Approximate values: calculated results with some random noise added.

For the binding energy (positive if they attract) (Fermi level at mid-gap) for a copper–oxygen divacancy in cuprite Cu2O, the approximate HSE06 value is -0.44 eV.
Density functional theory with approximate HSE06 puts the metastable transition level above valence band (+1/0) for the complex formed by a N vacancy defect and a H interstitial defect in wurtzite AlN (P6_3mc, No. 186) at about 3.0 eV.
Next is a bilayer with PtSeTe on top of MoTeS (remark: unreliable, as it has next to no gap), where approximate r²SCAN+rVV10 with HSE06 band edges puts the electron barrier from the lower sheet into the upper at about 0.6 eV.
Approximate r²SCAN+rVV10 work of separation for a film of α-Ta(100) on monoclinic TaON(11-1) (remark: this method failed a lab check: work of separation): 3.47 J/m².
Question: For the complex formed by a Zn-on-Sn substitution and an O vacancy defect in rutile SnO2 (P4_2/mnm, No. 136), what is the lowest energy found relative to the nearest pair (charge 0, 3.61 Å apart) in approximate r2SCAN? Answer: about 1.1 eV.
The segregation energy (from the interior of Si0.75Ge0.25) for Na as an interstitial at the interface of Si0.75Ge0.25 on Si(001) (1.69×10¹⁴ per cm²) (remark: the alloy is an ordered stand-in), according to approximate r2SCAN, is about -0.01 eV.
If approximate r²SCAN with HSE06 band edges is used for Ta2B deposited on O-terminated diamond(100) (remark: this method failed its lab check), the resulting hole barrier is about 2.21 eV.
We report the approximate r2SCAN upper bound on the migration barrier (in all three dimensions) for interstitial Na diffusion in wurtzite GaN (charge state +1) as 2.5 eV.
Going by approximate HSE06, the migration barrier (within the (0 0 1) plane) for Sc migration by the vacancy mechanism in BeO (P63mc, wurtzite, on Be's site, paired with a vacancy of Be, charge -1) should be about 2.28 eV.
